amorphous In63Sn22Hf15 oxide | ML-r²SCAN+rVV10 (remark: a learned potential made the glass) | Young's modulus: 117 GPa
crystalline AlRh–a-ZrO2 interface, with 7 O/nm² at the interface | ML-DFT-r2SCAN (remark: a learned potential made the glass) | work of separation W_sep without relaxation: 3.9 J m⁻²
Fm-3m Co2FeAl(110) on P42/nmc Zn3P2(001) | ML-r²SCAN+rVV10 (remark: this method failed a lab check) | W_sep: 2.1 J m⁻²
3C-SiC(110) with a Ta2B overlayer | ML-r²SCAN with HSE06 band edges (remark: this method failed a lab check) | Schottky barrier height for electrons: 0.5 eV
TiAl-ended Ti3AlC(001) covered by Pb(001) | ML-r²SCAN+rVV10 (remark: this method failed a lab check) | W_sep: 1.5 J m⁻²
AgBeAsO4 (P2/m), (001) surface | ML-DFT-r2SCAN | E_vac − E_VBM: 5.7 eV
Pd3BaSb (Imma, orthorhombic) | ML-DFT-r2SCAN | bulk modulus B: 78 GPa
BaPd2Zn9 (I41/amd), (001) surface | ML-DFT-r2SCAN | E_vac − E_F: 3.1 eV
NbTe2(20-1) (C2/m)/Sn2S3(001) (Pnma) stack | ML-r²SCAN+rVV10 (remark: this method failed a lab check) | W_sep: 0.2 J m⁻²
non-crystalline silicon boron oxynitride (B/(Si+B) = 0.09, N/(N+O) = 0.5) | ML-DFT-r2SCAN (remark: a learned potential made the glass) | DC dielectric constant: 5.9
CrAgP2 (P6_3/mmc, hexagonal) | ML-DFT-r2SCAN | bare plasma frequency ω_pl: 2.9 eV
non-crystalline yttrium silicon oxynitride (Si/(Y+Si) = 0.05, N/(N+O) = 0.5) | ML-r²SCAN+rVV10 (remark: a learned potential made the glass) | Young's modulus: 106 GPa
Pt3Rh–a-HfSiO4 interface | ML-DFT-r2SCAN (remark: a learned potential made the glass) | work of separation W_sep without relaxation: 0.8 J m⁻²
non-crystalline Bi0.03Sb0.26Te0.06Se0.65 | ML-r²SCAN with HSE06's shift (remark: a learned potential made the glass; this method failed a lab check) | predicted Tauc bandgap E_g: 1.1 eV
Na4Ge2SeF13 (C2) | ML-HSE06 with spin-orbit coupling | predicted energy band gap: 3.6 eV
W4InV2CuO16 (C2, monoclinic), (100) slab | an ML model of the study of adsorption in HSE06 (starting from r²SCAN's structures) | HSE06 adsorption energy of CO: -0.8 eV
YAg3Pt2 (R-3m) | ML-DFT-r2SCAN | enthalpy of formation: -0.5 eV atom⁻¹
TaNb28Mo21Pt3 (F-43m), (331) surface | ML-DFT-r2SCAN | E_vac − E_F: 4.1 eV
NiY2SiO6 (C2/c, monoclinic) | ML-DFT-HSE06 | predicted energy band gap: 5.0 eV
InAlAs (43.75% In)/AlGaSb (6.25% Al) heterojunction on a (001) InSb substrate | ML-HSE06 + SOC (remark: this method failed a lab check) | band offset VBM(In0.4375Al0.5625As) − VBM(Al0.0625Ga0.9375Sb): -0.5 eV
Fe4Ir (I4/m), (501) surface | ML-DFT-r2SCAN | E_surf: 2.7 J m⁻²
InZn2AuSe4 (I-42m, tetragonal) | ML-DFT-r2SCAN | optical dielectric constant calculated with r2SCAN: 9
Gd2La2SrO7 (Cc, monoclinic) | ML-DFT-r2SCAN | modulus of rigidity (G): 54 GPa
CdTe (cadmium(II) telluride) (P6_3/mmc, hexagonal), Sb_Cd defect | an ML model of the study of a defect (r²SCAN+rVV10, against HSE06's band edges) (remark: further charges may be stable) | defect formation energy at mid-gap under the most favorable growth conditions: 0.1 eV